Predictions of a model fitted to DFT (not first-principles results):

Formula; Space group; Functional; Result
HgCr₅S₈; P4mm; ML-HSE06; predicted band gap 0.42 eV
Mg₄Mn₃Sb₄Pb₃O₂₁; C2/c; ML-r²SCAN+U and HSE06; electronic permittivity 4.11
AgSc₆S₄; Cmcm; ML-HSE06; predicted band gap 0.00 eV
Y₃Nb₂Ga₁₂Cu₇; P2/c; ML-r²SCAN; predicted band gap 0.00 eV